Approximate values from a learned model (not first-principles results)

## Ba12SnGe3O4 (Pnma)
ML-r2SCAN+rVV10 and r2SCAN results
strongest infrared line's intensity: 1747 km/mol

## monoclinic GeAsSb (#15)
ML-r2SCAN+rVV10 results
universal anisotropy index: 3